Values estimated by a neural network for possibly hypothetical materials (not calculations):

1. Gd5As2O10I in #12: ML-DFT-r2SCAN effective mass of a hole (m*h) 4.7 m0
2. WO(PO4) in #85: ML-r2SCAN+U+rVV10 (remark: without LO-TO splitting) highest phonon wavenumber at q = 0 (without LO–TO splitting) 1151 1/cm
3. Mg3Te2S in #164, (01-12) slab: ML-r2SCAN+rVV10 VBM depth below vacuum 4.79 eV
4. ThGe in Cmcm: ML-DFT-PBEsol resistivity ρ at 300 K 42.2 μΩ cm